A fitted model's guesses for materials that may not exist.

crystal, space group, system, method, remark, result
RuO2(331) slab, "Fm-3m, no. 225", -, ML-r2SCAN+rVV10, -, surface energy 1.61 J/m²
a-Mg0.36Si0.34Sr0.25Ti0.05O1.39, -, -, ML-HSE06, a learned potential made the glass, predicted gap with tail states 5.02 eV
Pd2NiAl8, "C2/m, no. 12", -, ML-r²SCAN, -, plasma frequency 5.12 eV
Ge(110) covered by Y5Si3, -, -, ML-r²SCAN, -, interface energy -0.68 J/m²
"Ga0.5In0.5P/Mg0.5625Cd0.4375S heterojunction, pseudomorphic on In0.25Ga0.75As(001)", -, -, ML-HSE06+SOC, this method failed a lab check, electron barrier from the first layer into the second -0.01 eV
K4IrAgSn9, Fmm2, -, ML-r2SCAN and r2SCAN+rVV10, -, electronic permittivity 11.9
Bi3PaO7, "C2221, no. 20", -, "ML-HSE06 with spin-orbit coupling where it matters, over all directions", -, mean electron mass 1.95 electron masses
chalcopyrite BeSnP2, -, "C at the P position, in the growth that favours it most", ML-r2SCAN with HSE06 band edges, further charges may be stable, formation energy with Fermi level in mid gap 2.25 eV